Properties predicted by machine learning (not first-principles results)

| Compound | Space group | Theory | Remark | Result |
|---|---|---|---|---|
| Pm-3m CsAu(110) on I-42m Cu2ZnSiTe4(001) | - | ML-r²SCAN+rVV10 with HSE06 band edges | - | barrier height for holes going from CsAu to Cu2ZnSiTe4 -0.13 eV |
| Fm-3m Al(111) on P21/c Bi2O3(010) | - | ML-r²SCAN+rVV10 | this method failed a lab check | W_sep 1.11 J/m^2 |
| BrCl2Cs | R-3m, no. 166 | ML-r²SCAN+rVV10 | - | conduction-band effective mass 1.38 m₀ |
| AlMn2Zn | Pmmm, no. 47 | ML-r²SCAN | - | plasma frequency 3.58 eV |
| SiYBOxNy glass (Si:Y:B = 67:24:9, O:N = 13:87) | - | ML-r²SCAN | a learned potential made the glass | zero-frequency dielectric constant 11.6 |
| PtS4Zn2 | I-4, no. 82 | ML-r²SCAN | - | static dielectric constant 11.8 |
| FeLiSe2 | Pna21, no. 33 | ML-r²SCAN+rVV10 | - | hole effective mass m_h* 1.53 m₀ |
| Te0.5Ta0.5O2.25 glass | - | ML-r²SCAN+rVV10 | a learned potential made the glass | volumetric mass density 6.49 g/cm3 |